Machine-learning estimates, not calculations

Formula & Space group & Case & Method & Remark & Result \\
\hline
zinc-blende GaP & - & migration of the Mn interstitial, 1+ charge state & estimated r²SCAN & - & migration barrier 0.51 eV \\
ferroelectric orthorhombic HfO$_{2}$ & - & Al on the Hf site next to In on the Hf site & surrogate HSE06 & - & association energy (Al$_{\mathrm{Hf}}^{•}$ + In$_{\mathrm{Hf}}^{×}$ -> (Al$_{\mathrm{Hf}}$–In$_{\mathrm{Hf}}$)$^{•}$, energy cost of separating the pair) 1.25 eV \\
2H-MoS2 & P63/mmc & C on Mo's site next to O on S's site & ML-estimated HSE06 & - & association energy (C$_{\mathrm{Mo}}$′ + O$_{\mathrm{S}}^{×}$ -> (C$_{\mathrm{Mo}}$–O$_{\mathrm{S}}$)′, energy cost of separating the pair) 0.27 eV \\
monoclinic ZrO2 & P21/c & interstitial Co next to interstitial F & ML-estimated HSE06 & shallow levels aren't counted & trap level E$_{t}$ − E$_{v}$ (3+/2+) 0.66 eV \\
4H-SiC & P63mc & F on Si's site next to Fe on C's site & ML-predicted HSE06 & shallow levels aren't counted & trap depth E$_{c}$ − E$_{t}$ (+/0) 1.67 eV \\
fluorite CaF$_{2}$ & - & C on the F site next to N on the F site & ML-HSE06 & - & association energy (C$_{\mathrm{F}}$′ + N$_{\mathrm{F}}$′′ -> (C$_{\mathrm{F}}$–N$_{\mathrm{F}}$)′′′, energy cost of separating the pair) -0.29 eV \\
HfZrO4 & Pc & Hf on O's site next to P on Hf's site, an ordered alloy & surrogate HSE06 & - & association energy (E$_{F}$ = E$_{v}$ + E$_{g}$/2, energy cost of separating the pair) 1.91 eV \\
alpha-Al2O3 & R-3c & Ta on Al's site next to interstitial Be & ML-estimated HSE06 & shallow levels aren't counted & trap level E$_{t}$ − E$_{v}$ (-/2-) 7.49 eV \\
cubic Y2O3 & Ia-3 & Ag on Y's site next to N on O's site & ML-predicted HSE06 & - & association energy (Ag$_{\mathrm{Y}}^{×}$ + N$_{\mathrm{O}}^{••••}$ -> (Ag$_{\mathrm{Y}}$–N$_{\mathrm{O}}$)$^{••••}$, energy cost of separating the pair) 2.01 eV \\
bixbyite In$_{2}$O$_{3}$ & Ia$\bar{3}$, cubic & Mo on the In site next to a Mn interstitial defect & estimated HSE06 & shallow levels aren't counted & trap level E$_{t}$ − E$_{v}$ (6+/5+) 0.46 eV \\
zinc-blende Si$_{0.5}$Ge$_{0.5}$ & F$\bar{4}$3m, cubic & Li interstitial defect next to a N interstitial defect, ordered mixed crystal & ML-predicted HSE06 & - & association energy (Li$_{\mathrm{i}}^{•}$ + N$_{\mathrm{i}}$′ -> (Li$_{\mathrm{i}}$–N$_{\mathrm{i}}$)$^{×}$, energy cost of separating the pair) 0.96 eV \\
wurtzite GaN & P6$_{3}$mc, hexagonal & Ta on the Ga site next to a Be interstitial defect & ML-estimated HSE06 & - & association energy (neutral defects, energy cost of separating the pair) 0.79 eV \\
diamond-cubic Si & - & Si-vacancy-assisted migration of Si-site Pt, neutral charge state & surrogate HSE06 & - & migration barrier 1.45 eV \\
zinc-blende BAs & - & migration of the Bi interstitial, 1+ charge state & surrogate r²SCAN & - & migration barrier 1.63 eV \\
beta-Si$_{3}$N$_{4}$ & P6$_{3}$/m, hexagonal & Be on the Si site next to Sc on the Si site & ML-estimated HSE06 & - & association energy (n-type limit, E$_{F}$ = E$_{c}$, energy cost of separating the pair) -1.14 eV \\
wurtzite AlN & P63mc & Mn on Al's site next to Nb on Al's site & surrogate HSE06 & shallow levels aren't counted & trap level E$_{t}$ − E$_{v}$ (3+/2+) 0.23 eV \\